Estimated by a model fitted to DFT

Within ML-r2SCAN+rVV10, Fd-3m TiW (100) [bcc (100)] deposited on P6₃/mmc PtSb (10-11) is found to have an interface separation energy of 4.1 J/m2. Within ML-r2SCAN+rVV10, P6₃/mmc Ho (0001) deposited on P6₃/mmc NiSb (0001) is found to have an interface separation energy of 3.6 J/m2. Within ML-r2SCAN+rVV10, I4mm BaSrTi₂O₆ (110) [perovskite (100)] deposited on I4₁/amd TiO₂ (112) is found to have an interface separation energy of 0.9 J/m2. Within ML-r2SCAN+rVV10, P4₂/mnm SnO₂ (100) deposited on P-3m1 BaMg₂Sb₂ (10-11) is found to have an interface separation energy of 1 J/m2. Within ML-r2SCAN+rVV10, Pb (001) in contact with Ta-terminated ε-TaN-type TaN (0001) (remark: this method has passed no lab check, and failed one on pairs that react) is found to have a work of interfacial separation per unit area of 3 J/m2. Pm-3m YbIn (100) deposited on Fm-3m CaF₂ (110) was studied in ML-r2SCAN+rVV10 (remark: this method failed a lab check: work of separation), where its interface separation energy equals 1 J/m2. Within ML-r2SCAN+rVV10, P2₁/c Ba₂TiO₄ (001) deposited on Pmn2₁ Cu₂CdSiS₄ (010) is found to have an interface separation energy of 0.6 J/m2. Within ML-r2SCAN+rVV10, I-43d Y₂C₃ (100) deposited on Pnma LaAsTe (001) (remark: this method failed a lab check: work of separation) is found to have an interface separation energy of 1.7 J/m2. Within ML-r2SCAN+rVV10, P6₃/mmc Ti₂AlN (0001) deposited on P6₃/mmc Cd (10-11) is found to have an interface separation energy of 3.1 J/m2. Within ML-r2SCAN+rVV10, Pm-3m ZrRh₃ (100) deposited on I-4 ZnGa₂Se₄ (100) (remark: this method failed a lab check: work of separation) is found to have an interface separation energy of 2.4 J/m2. Within ML-r2SCAN+rVV10, Pm-3m HoHg (110) deposited on P6/mmm LaGa₂ (10-11) is found to have an interface separation energy of 2 J/m2. Fm-3m Pb (111) deposited on Cmcm SrSn (010) was studied in ML-r2SCAN+rVV10, where its interface separation energy equals 0.8 J/m2. Pm-3m ErMg (100) deposited on Fd-3m YPt₂ (100) was studied in ML-r2SCAN+rVV10, where its interface separation energy equals 3.7 J/m2. AgMg (110) in contact with MgF₂ (101) was studied in ML-r2SCAN+rVV10 (remark: this method failed a lab check: a work of adhesion's change between two substrates), where its work of interfacial separation per unit area equals 0.8 J/m2. P6₃/mmc Pm (0001) deposited on P6₃/mmc BN (0001) was studied in ML-r2SCAN+rVV10 (remark: this method failed a lab check: work of separation), where its interface separation energy equals 0.4 J/m2. P-62m Pt₂Ge (10-10) deposited on Fd-3m YIr₂ (100) was studied in ML-r2SCAN+rVV10, where its interface separation energy equals 3.4 J/m2. Fm-3m Au(110) on Fm-3m Na2Se(110) was studied in ML-r2SCAN+rVV10 (remark: this method failed a lab check: work of separation), where its interface separation energy equals 1 J/m2. Within ML-r2SCAN+rVV10, R-3m Pt3Te4(0001) on P63/mmc ScTe(10-10) is found to have an interface separation energy of 0.4 J/m2. Im-3m K (110) deposited on Pnma CaTiO₃ (010) was studied in ML-r2SCAN+rVV10 (remark: this method failed a lab check: work of separation), where its interface separation energy equals 1 J/m2. P63/mmc MoS2(0001) on P63/mmc BN(0001) was studied in ML-r2SCAN+rVV10, where its interface separation energy equals 0.3 J/m2. I4₁/amd YPO₄ (100) deposited on P-3m1 CaZn₂As₂ (0001) was studied in ML-r2SCAN+rVV10, where its interface separation energy equals 0.6 J/m2. Fm-3m YSe (100) deposited on I4/m Ga₂Te₅ (121) was studied in ML-r2SCAN+rVV10 (remark: this method failed a lab check: work of separation), where its interface separation energy equals 1.4 J/m2. P4₂/nmc HfO₂ (100) deposited on P4₂/mnm FeF₂ (001) was studied in ML-r2SCAN+rVV10, where its interface separation energy equals 1.3 J/m2. I4/m Hf5Te4(100) on Cmcm YSi(010) was studied in ML-r2SCAN+rVV10, where its interface separation energy equals 0.7 J/m2.